Estimated by a model fitted to DFT

| crystal | case | functional | remark | position of the 0/-1 level above the VBM [eV] |
|---|---|---|---|---|
| monoclinic HfO2 | 1NN complex of the B_Hf substitutional defect with interstitial Cu | ML-HSE06 | shallow levels aren't counted | 4.61 |